Machine-learning estimates, not calculations

{"compound": "3C-CSi", "system": "migration of the Fe interstitial, charge state +1", "method": "surrogate r2SCAN meta-GGA", "migration barrier [eV]": 2.56}
{"compound": "polar orthorhombic HfO2", "system": "migration of the Cd interstitial, charge state +2", "method": "estimated r2SCAN meta-GGA", "migration barrier [eV]": 1.59}